formula & space group & system & method & remark & result \\
\hline
Tm3N2 (thulium nitride) & P-3m1 & (21-30) surface plane & an ML model of the study of adsorption in HSE06+D4 (starting from r2SCAN's structures) & - & adsorption energy of hydrogen from HSE06 with the D4 dispersion correction -1.31 eV \\
ZnMn5Cl12 (zinc manganese chloride) & C2/m & - & ML-r2SCAN+U+rVV10 & - & electron effective mass m* 2.07 m0 \\
SrZrO3/La0.5Bi0.5ScO3 heterojunction, coherently strained to (001)-oriented AgSbO3 & - & - & an ML model of a dielectric-dependent hybrid + spin-orbit coupling & this method failed a lab check & barrier height for electrons going from the first layer to the second layer -0.76 eV \\
TlTa3O8 (thallium tantalum oxide) & Cmm2 & - & ML-r²SCAN & - & ΔE_f -2.84 eV per atom \\
Hf4InGaP2 (hafnium indium gallium phosphide) & P-6m2 & - & ML-r²SCAN & - & modulus of rigidity (G) 73 GPa \\
PbGa4O7 (lead gallium oxide) & C2/c & - & ML-r²SCAN & - & estimated electronic band gap 3.21 eV \\
BaGeS2 & P63mc & - & ML-r²SCAN & without LO-TO splitting & maximum zone-center phonon frequency (no LO-TO splitting) 354 cm-1 \\
intermetallic CrNi2Ir & P4/mmm & - & ML-r²SCAN & - & room-temperature resistivity 12.7 μΩ cm \\
CuMg8Nb7C24 & P-1 & - & ML-r2SCAN+U & - & ΔE_f -0.09 eV per atom \\
TaSn2Se2 in bilayer form & - & - & ML-r2SCAN+rVV10 & this method failed a lab check & work of adhesion 0.388 J/m2 \\
MgGaAlTeO3 & I-4m2 & - & ML-r2SCAN+rVV10 & without LO-TO splitting & maximum zone-center phonon frequency (no LO-TO splitting) 737 cm-1 \\
PrCo2As2 (praseodymium cobalt arsenide) & I4/mmm & - & ML-r²SCAN & - & plasma frequency ω_p 4.05 eV \\
CuH6Pd2Pt4Au2 & C2/m & - & ML-r²SCAN & - & ΔE_f -0.03 eV per atom \\
PtTe (platinum telluride) & P6_3/mmc & (10-10) surface plane & ML-r²SCAN & - & electron work function 4.76 eV \\
ScNi2P2 & I4/mmm & (103) surface & ML-r²SCAN & - & E_ads(N) from r2SCAN -0.40 eV \\
intermetallic Cu2Au3 & I4/mmm & - & ML-r²SCAN & - & bulk modulus 156 GPa \\
Ru & P6_3/mmc & Ga in dilute solid solution & ML-r²SCAN & - & solution energy relative to the elemental solute -0.06 eV \\
InGaAs (In fraction 0.5625)/In0.5625Ga0.4375As0.75Sb0.25 heterojunction, coherently strained to (001)-oriented GaSb & - & - & ML-HSE06 + spin-orbit coupling & this method failed a lab check & barrier height for electrons going from the first layer to the second layer 0.09 eV \\
Li3GaO4 & P2/c & - & ML-r2SCAN+rVV10 & - & ΔE_f -1.84 eV per atom \\
kesterite-type Ag2ZnGeSe4 & - & - & ML-r²SCAN & - & electronic part of the relative permittivity at the r²SCAN level 8.4 \\
NaCaF3 (sodium calcium fluoride) & Pnma & - & ML-r2SCAN+U & without LO-TO splitting & maximum zone-center phonon frequency (no LO-TO splitting) 455 cm-1 \\
intermetallic InNiAl3 & I-4m2 & - & ML-r²SCAN & - & ΔE_f -0.18 eV per atom \\
LaZrTa3O11 (lanthanum zirconium tantalum oxide) & C2 & - & ML-r2SCAN+rVV10 & - & electron effective mass m* 2.49 m0 \\
InP(100)/Rh3Se8 interface & - & - & ML-r2SCAN with HSE06 band edges & this method failed a lab check & Φ_Bn 0.38 eV \\